Ga₄Pd₂Ca₅ (Pbam, No. 55) was studied in ML-DFT-r2SCAN, where its plasma frequency equals 3.0 eV.